Properties predicted by machine learning for materials that may not exist

MgHgGe2As4 (I-4)
functional: ML-r²SCAN+rVV10
electron mass (in the ab plane): 0.04 m_e